Machine-learning estimates, not calculations

A sulfur atom occupying an oxygen site paired with an yttrium atom occupying a titanium site in anatase TiO2 was studied in ML-estimated HSE06 (remark: shallow levels aren't counted), where its +3/+1 level relative to the VBM equals 2.13 eV.
Within surrogate HSE06, the La_Ga-N_O complex in beta-Ga2O3 (C2/m) (remark: shallow levels aren't counted) is found to have a 0/-1 level, VBM-referenced of 2.45 eV.